Within ML-r²SCAN+rVV10, amorphous aluminum hafnium zirconium oxynitride (Hf/(Al+Hf+Zr) = 0.29, Zr/(Al+Hf+Zr) = 0.18, N/(N+O) = 0.07) (remark: a learned potential made the glass) is found to have a modulus of elasticity in tension of 153 GPa.